Approximate values from a learned model for real and hypothetical materials

With ML-r2SCAN, we obtain for CaPt3Fr2F2 (P1) an estimated band gap of 0.03 eV. With ML-r2SCAN, we obtain for the (010) surface of Na9Mg6TaSb2O18 (P-1) a surface energy of 0.90 J/m2. Calculations on Fdd2 PtF4(110) on Pbcm PbO(100) with ML-r2SCAN+rVV10 (remark: this method failed a lab check) yield a work of separation of 0.74 J/m². With ML-r2SCAN with HSE06 band edges, we obtain for OsB2 on top of InAlAs2(001) (remark: this method failed a lab check) an electron barrier of 0.49 eV. Calculations on Be31NiO32 (Fmm2) with ML-r2SCANh (remark: without LO-TO splitting) yield a highest zone-center phonon of 1041 cm-1. Calculations on amorphous Si27.6Al8.7Zr4.9O20N38.8 with ML-r2SCAN (remark: a learned potential made the glass) yield a static dielectric constant of 9.9. With ML-PBEsol, we obtain for SnN2 (Pa-3) a formation energy of 0.25 eV/atom. Calculations on an orthorhombic SrV2O6(001)/face-centered cubic Al(111) junction with ML-r2SCAN+rVV10 (remark: this method failed a lab check) yield a work of separation of 1.29 J/m². With ML-r2SCAN+rVV10, we obtain for Rb2Ca2Al7In2Ge2P11 (C2/m) an electron effective mass of 0.43 m_e. With ML-r2SCAN and r2SCAN+rVV10, we obtain for Sb2Se2O (R3m) a static dielectric constant of 156. Calculations on Mn3In16Ru3Pt6Rh12 (P4/mmm) with ML-r2SCAN yield a plasma frequency of 3.61 eV. Calculations on a film of CuPd(110) on 4H-type SiC(10−10) with ML-r2SCAN+rVV10 (remark: this method failed a lab check) yield a work of separation of 3.16 J/m².